These calculated values have been blurred a little, so none is exact

[approximate HSE] tetragonal strontium titanium trioxide [I4/mcm], Mg_Ti-V_O pair (remark: sensitive to the host's soft mode; the perfect host can distort, which the reference lacks; the host may rearrange around Mg_Ti(0)): pairing energy for neutral pair from neutral constituents (energy released on pairing) = 5.79 eV
[approximate r²SCAN] tungsten(IV) selenide [P6₃/mmc], Auᵢ migration, bulk 2H, q=+1 (remark: r2SCAN's barrier changed by -0.12 eV from the smaller supercell to the larger, so it may not be converged in the cell's size): 2D migration barrier in the (0 0 1) plane = 0.66 eV
[approximate HSE] cassiterite (tin(IV) oxide), Al_Sn-In_Sn pair (remark: Al_Sn–In_Sn(+2) can rearrange into a lower defect; the host may rearrange around Al_Sn–In_Sn(+2)): pairing energy for (Al_Sn-In_Sn)²⁺ formed from Al_Sn⁺ + In_Sn⁺ (energy released on pairing) = 0.95 eV
[approximate HSE] monoclinic zirconium(IV) oxide, Si_Zr-Oᵢ pair: pairing energy for neutral pair from neutral constituents (energy released on pairing) = 0.88 eV
[approximate HSE] 4H-SiC [P63mc], F on C's site next to Ga on Si's site: pairing energy for (F_C-Ga_Si)²⁺ formed from F_C³⁺ + Ga_Si⁻ (energy released on pairing) = 2.16 eV
[approximate HSE] c-elemental silicon, B_Si-Ga_Si pair: pairing energy for neutral pair from neutral constituents (energy released on pairing) = 0.74 eV
[approximate HSE] corundum (aluminum(III) oxide), La_Al-Y_Al pair (remark: some electrons of La_Al–Y_Al(-2) may be the host's own): (−/2−) thermodynamic transition level above the valence band edge = 8.01 eV
[approximate HSE] ordered Hf₀.₅Zr₀.₅O₂ [Pc], Sr_Hf-Ta_Hf pair, compositionally ordered alloy: pairing energy for neutral pair from neutral constituents (energy released on pairing) = 3.46 eV
[approximate HSE] α-quartz SiO2 [P3221], Al on Si's site next to interstitial Na (remark: the host may rearrange around Al_Si–Na_i(-2); some electrons of Al_Si–Na_i(-2) may be the host's own): (0/2−) thermodynamic transition level above the valence band edge = 7.4 eV
[approximate HSE] hafnium(IV) oxide [Pca2₁], Crᵢ migration, polar orthorhombic, q=0, unpaired electrons: 2 (remark: If the spin changes on the way, to 4 unpaired electrons, the barrier in r2SCAN could be as low as 1.75 eV; If the spin changes on the way, to 4 unpaired electrons, the barrier in HSE06 could be as low as 1.60 eV): migration energy along [0 0 1] = 2.67 eV
[approximate HSE] β-Ga2O3 [C2/m], Fe on Ga's site next to S on O's site (remark: Fe_Ga–S_O(+6) may not be converged; the host may rearrange around Fe_Ga–S_O(+6); S_O(+4) may not be converged; the host may rearrange around S_O(+4)): pairing energy for (Fe_Ga-S_O)⁶⁺ formed from Fe_Ga⁺ + S_O⁴⁺ + h⁺ (energy released on pairing) = 0.67 eV
[approximate HSE] wurtzite GaN [P63mc], Mg on Ga's site next to a vacancy of Ga (remark: Mg_Ga–v_Ga can rearrange into a lower defect): (2−/3−) thermodynamic transition level above the valence band edge = 2.09 eV